Estimated by a model fitted to DFT

Q: What does ML-r2SCAN+rVV10 give for hexagonal NbN(10-11) on top of BiS2(110) (remark: this method failed a lab check: work of separation)?
A: The work of separation is 3.47 J/m².